# Approximate values from a learned model for materials that may not exist

## tetragonal Na2BaV4O12 (P4/nbm)
ML-r2SCAN results
shear modulus: 22.3 GPa

## Na3Sn2GeP3 (P31m)
ML-r²SCAN+rVV10 results
shear modulus: 22.7 GPa

## monoclinic YPt8P2 (C2/m)
ML-r2SCAN results
shear modulus: 52 GPa

## orthorhombic Co4Ni (Immm)
ML-r2SCAN results
shear modulus: 96 GPa

## triclinic Ba2AgF6 (P-1)
ML-r2SCAN results
shear modulus: 20.3 GPa

## orthorhombic TmAgSn (Pmm2)
ML-r2SCAN results
shear modulus: 43.1 GPa

## monoclinic NaBaBO3 (C2/m)
ML-r2SCAN results
shear modulus: 30.1 GPa

## orthorhombic Hf3Pt8Te19 (Pmn21)
ML-r2SCAN results
shear modulus: 21.3 GPa

## monoclinic MnTaSe4 (P2/m)
ML-r²SCAN+rVV10 results
shear modulus: 20.0 GPa

## trigonal Sn2SbAs (P3m1)
ML-r²SCAN+rVV10 results
shear modulus: 24.7 GPa

## monoclinic La6Al18NiAu8 (C2/m)
ML-r2SCAN results
shear modulus: 55 GPa

## tetragonal Ca3In2 (P42/mnm)
ML-r2SCAN results
shear modulus: 18.0 GPa

## tetragonal VCr3As4 (P4/mbm)
ML-r2SCAN results
shear modulus: 63 GPa

## rhombohedral TaAl2Cr2MoO8 (R3)
ML-r²SCAN+U results
shear modulus: 94 GPa

## orthorhombic CaPtGaSn (Cmc21)
ML-r2SCAN results
shear modulus: 41.3 GPa

## monoclinic MoSc2N3 (P2/m)
ML-r2SCAN results
shear modulus: 170 GPa